Estimates from a network trained on simulations:

ML-r²SCAN run on YZr2Sn [Cmcm], (010) surface finished: work function Φ = 2.9 eV
ML-r²SCAN run on Li4Sn3S8 [P-1], (100) surface finished: surface energy per unit area = 0.3 J/m²
an ML model of the study of a defect (r2SCAN, against HSE06's band edges) run on Ca3SnO [R-3m], interstitial H (remark: further charges may be stable) finished: formation energy of the defect with the Fermi level at mid-gap, under growth conditions that favour it = 0.9 eV
ML-r²SCAN run on Zr₂HfVN₄ [R-3m] finished: E_form = -1.8 eV/atom
ML-r²SCAN run on spinel Lu₂MgS₄ finished: electronic part of the relative permittivity at the r²SCAN level = 5.0
ML-r²SCAN run on NaLaO2 [P21/c] finished: electronic part of the relative permittivity at the r²SCAN level = 3.7
ML-r2SCAN+rVV10 run on CuZn(110) on LiF(001) (rock salt structure) (remark: this method failed a lab check) finished: W_sep = 0.3 J/m²
ML-r²SCAN run on crystalline ZnZr deposited on a-ZrO₂ (remark: a learned potential made the glass) finished: unrelaxed W_sep = 3.7 J/m²
ML-r²SCAN run on CdPt on amorphous ZrO2 with 4.5 O/nm² between them (remark: a learned potential made the glass) finished: unrelaxed W_sep = 3.1 J/m²
ML-r²SCAN run on ScYV₂O₈ [R-3m] finished: compression modulus = 131 GPa
ML-r²SCAN run on Hf3Rh5 on Si(001) finished: interfacial energy σ = 0.2 J/m²
ML-r²SCAN run on Zr₄In₂N [I4₁/amd], neutral nitrogen monovacancy, N-rich regime finished: energy of formation = 4.1 eV
ML-r²SCAN run on Mn2F11Pt7 [P-1] finished: G-modulus = 19 GPa
ML-HSE run on NiSnF₄ [C2] finished: optical dielectric constant = 3.0
ML-r²SCAN run on InAl7N8 [Cm] finished: static dielectric constant κ = 9
ML-HSE run on Ga₄GeSe₇ [Pc] finished: estimated band gap = 2.5 eV
ML-r2SCAN+rVV10 run on Tl₁₁In(PO₄)₄ [P1] finished: compression modulus = 26 GPa
an ML model of a learned potential run on glassy GaGeSbTeSe (atomic ratio Ga:Ge:Sb:Te:Se = 24:9:31:13:23) finished: density = 5.3 g/cm^3
ML-r²SCAN run on glassy Si₁₇.₉Al₉.₅Y₉.₁O₆₃.₆ (remark: a learned potential made the glass) finished: formation energy = -3.2 eV/atom
ML-r²SCAN run on Nb₃AlTlBi₃O₁₂ [R3m] finished: E_form = -2.2 eV/atom
ML-r²SCAN run on NaMnTiS₄ [P2/m], (001)-oriented surface finished: surface energy per unit area = 0.3 J/m²
ML-r²SCAN run on GeCrO4 [Cmcm] finished: E_form = -1.9 eV/atom
ML-r²SCAN run on CsSnSb [P6₃mc] finished: electronic part of the relative permittivity at the r²SCAN level = 10
ML-HSE06 with spin–orbit coupling run on interface of SiGe (Ge fraction 0.625) with SiSn (Sn fraction 0.03125) grown on Si(110) (remark: this method failed a lab check) finished: CBM of Si₀.₉₆₈₇₅Sn₀.₀₃₁₂₅ relative to Si₀.₃₇₅Ge₀.₆₂₅ = -0.1 eV
ML-r2SCAN+rVV10 with HSE06 band edges run on NiAl(110) on top of rock salt-type NaCl(001) finished: Ec − EF at the interface = 3.7 eV
ML-r2SCAN+rVV10 run on P-6m2 TaN(11-20) on Cc Cu2SnS3(010) (remark: this method failed a lab check) finished: W_sep = 2.8 J/m²
ML-r²SCAN run on NiSnAs [Pmn21] finished: compression modulus = 104 GPa
ML-r2SCAN+rVV10 run on glassy GeAsSbTe (atomic ratio Ge:As:Sb:Te = 41:22:15:22) (remark: a learned potential made the glass) finished: Young's modulus = 38 GPa
ML-r2SCAN+rVV10 with HSE06 band edges run on rhombohedral BaTiO₃(11-20)/La₂O₂Te(102) stack finished: VBM of BaTiO₃ relative to La₂O₂Te = -3.0 eV
ML-DD-RSH-CAM run on Cu₂ZnGeS₄ [I-4], lithium-for-zinc substitution (remark: further charges may be stable) finished: (1+/0) donor level above the valence band = 0.2 eV
ML-r2SCAN+rVV10 run on C₃H₅N₃O₄S [P-1] finished: mh* = 8 m_0
ML-r2SCAN+rVV10 run on MnGeS₄ [P2/m] finished: mh* = 0.8 m_0